BeBaSi2P4 (I-4), Si vacancy by ML-HSE06 (remark: further charges may be stable) => E(+/0) - E_VBM 0.7 eV
AlAs (001)/YZn12 interface by ML-r2SCAN => interfacial energy 0.7 J m⁻²